Estimated by a model fitted to DFT

According to ML-estimated DFT (r2SCAN), diffusion of interstitial arsenic in rutile germanium dioxide [P42/mnm] (singly positive) has a migration barrier of 0.75 eV.

According to estimated DFT (r2SCAN), diffusion of interstitial oxygen in diamond-cubic germanium [Fd-3m] (doubly negative) has a migration barrier of 1.22 eV.

According to ML-predicted hybrid DFT (HSE06), diffusion of interstitial boron in zinc-blende cadmium telluride [F-43m] (singly negative) has a migration barrier of 0.9 eV.

At the ML-estimated DFT (r2SCAN) level, diffusion of interstitial iron in polar orthorhombic hafnium oxide [Pca21] (net charge 0) shows a migration barrier of 1.78 eV.